Machine-learning estimates (not simulated directly)

Task: estimate the ML-r2SCAN with HSE06's shift result for amorphous hafnium-germanium-tellurium-selenium (8 at.% Hf, 23 at.% Ge, 30 at.% Te and 39 at.% Se) (remark: a learned potential made the glass; this method failed a lab check).
Answer: predicted Tauc gap 1.03 eV

Task: estimate the ML-r2SCAN+rVV10 result for Gd2InI2 (space group P-3m1).
Answer: predicted band gap 0.00 eV